Task: estimate the ML-r²SCAN+rVV10 with HSE06 band edges result for an Im-3m Ta(110) contact to R-3m B₆O(10-11) (remark: this method failed a lab check).
Answer: electron barrier 0.88 eV

Q: What does ML-r²SCAN+rVV10 with HSE06 band edges give for a P2₁3 CoSi(111) contact to P4₂/nmc HfO₂(100) (remark: this method failed a lab check)?
A: The electron barrier is 2.34 eV.

Task: estimate the ML-r²SCAN+rVV10 with HSE06 band edges result for a Fm-3m ScSe(100) contact to I-42d CuInTe₂(001) (remark: this method failed a lab check).
Answer: electron barrier 0.66 eV

Task: estimate the ML-r²SCAN+rVV10 with HSE06 band edges result for a Fm-3m CoSi₂(110) contact to F-43m BeSe(110) (remark: this method failed a lab check).
Answer: electron barrier 1.50 eV

Q: What does ML-r²SCAN+rVV10 with HSE06 band edges give for an I4/mmm La₂BiO₂(103) contact to P-4m2 CdZnTe₂(100) [zincblende (110)] (remark: this method failed a lab check)?
A: The electron barrier is 0.70 eV.

Q: What does ML-r²SCAN+rVV10 with HSE06 band edges give for a Cmcm CaAg(010) contact to I-42d CuPN₂(101) (remark: this method failed a lab check)?
A: The electron barrier is 1.84 eV.

Task: estimate the ML-r²SCAN+rVV10 with HSE06 band edges result for a P4/mmm TiAl(101) contact to P-4m2 CdZnTe₂(100) [zincblende (110)] (remark: this method failed a lab check).
Answer: electron barrier 0.31 eV

Task: estimate the ML-r²SCAN+rVV10 with HSE06 band edges result for a Fm-3m La(111) contact to P-6m2 GaSe(0001), fit 2 (remark: this method failed a lab check).
Answer: electron barrier 1.14 eV

Q: What does ML-r²SCAN+rVV10 with HSE06 band edges give for an Immm V₃B₄(001) contact to P6₃/mmc Na₃As(0001) (remark: this method failed a lab check)?
A: The electron barrier is -0.61 eV.

Task: estimate the ML-r²SCAN+rVV10 with HSE06 band edges result for a Fm-3m PaN(110) contact to P6₃mc PbI₂(0001) (remark: this method failed a lab check).
Answer: electron barrier -0.12 eV

Q: What does ML-r²SCAN+rVV10 with HSE06 band edges give for P21/m MoTe2(001) on P21/m TiS3(001) (remark: this method failed a lab check)?
A: The electron barrier is 0.31 eV.

Q: What does ML-r²SCAN+rVV10 with HSE06 band edges give for a Fm-3m Ca(111) contact to P-3m1 SrMg₂Sb₂(0001) (remark: this method failed a lab check)?
A: The electron barrier is 0.23 eV.

Task: estimate the ML-r²SCAN+rVV10 with HSE06 band edges result for I4/mmm MoSi2(001) on Imma MgB7(010) (remark: this method failed a lab check).
Answer: electron barrier 1.08 eV

Task: estimate the ML-r²SCAN+rVV10 with HSE06 band edges result for a P2₁/m MoTe₂(001) contact to Cmcm MgTi₂O₅(001) (remark: this method failed a lab check).
Answer: electron barrier 2.54 eV

Task: estimate the ML-r²SCAN+rVV10 with HSE06 band edges result for a Pm-3m NbO(110) contact to C2/m MgV₂O₆(001) (remark: this method failed a lab check).
Answer: electron barrier 0.49 eV

Q: What does ML-r²SCAN+rVV10 with HSE06 band edges give for a P-62m TaN(10-10) contact to Fm-3m MgS(100) (remark: this method failed a lab check)?
A: The electron barrier is 1.15 eV.